A fitted model's guesses for known or invented materials

- R-3m Ti5Al2C3(0001) on Pnma YAlO3(110): ML-r²SCAN+rVV10 with HSE06 band edges (remark: this method failed a lab check) electron Schottky barrier 2.7 eV
- Cu1 La2 Li1 O2 Se2 [P4̄m2, No. 115], Se-site As (As(Se)), growth conditions giving the lowest defect formation energy: ML-r²SCAN with HSE06 band edges (remark: further charges may be stable) formation energy with the Fermi level at midgap 0.5 eV
- F3 H5 K8 [R3̄m, No. 166]: ML-r²SCAN+rVV10 electron effective mass m* 0.8 m_e
- Br3 F1 Pu2 [Pmn2₁, No. 31]: ML-r²SCAN+rVV10 ΔE_f -2.4 eV/atom
- β-(Al₀.₂₅Ga₀.₇₅)₂O₃/β-AlIn₀.₅Ga₀.₅O₃ interface, pseudomorphic on β-Ga₂O₃(010): an ML model of a dielectric-dependent hybrid+SOC (remark: this method failed a lab check) ΔE_v (β-Al₀.₅Ga₁.₅O₃ relative to β-AlIn₀.₅Ga₀.₅O₃) 0.1 eV
- F2 Pd1 (1 0 0) surface [I4/m, No. 87], from the bulk band edges: ML-hybrid DFT (HSE06) ionisation energy 8.0 eV
- Au alloyed with Pd (T = 450 K): ML-DFT (r2SCAN) grain boundary segregation free energy -0.1 eV
- S2 W1 [R3m, No. 160], S-site F (F(S)): ML-hybrid DFT (HSE06) (remark: further charges may be stable) (+/0) donor level above the valence band 0.8 eV
- O6 Ti1 V1 Zr1 [P2/c, No. 13]: ML-r²SCAN+U static dielectric constant κ 50
- CaNb2O6 [Pnma], interstitial H: an ML model of the study of a defect (r²SCAN, against HSE06's band edges, with one trapped carrier's self-interaction removed) (remark: further charges may be stable) defect formation enthalpy at mid-gap E_F under the growth conditions most favourable to the defect -0.4 eV
- Al alloyed with Nb (T = 450 K): ML-DFT (r2SCAN) grain boundary segregation free energy -0.4 eV
- BaTiSi₃O₉(112̄0)/BiTaO₄(010) heterojunction: ML-r²SCAN+rVV10 with HSE06 band edges ΔE_v (BaTiSi₃O₉ relative to BiTaO₄) -2.0 eV
- Dy1 Ga1 Pd2 [Pnma, No. 62]: ML-DFT (r2SCAN) shear modulus G 36 GPa
- Cs1 Sb1 Sn1 Te3 [P6₃/m, No. 176]: ML-DFT (r2SCAN) predicted band-gap energy 0.8 eV
- glassy As₃₆Sb₃₆Sn₁₆Te₁₂: ML-r²SCAN with HSE06's shift (remark: a learned potential made the glass; this method failed a lab check) predicted Tauc optical gap 0.3 eV
- Be1 Ca2 F14 Na1 [C2/m, No. 12]: ML-r²SCAN+rVV10 and HSE06 static dielectric constant κ 7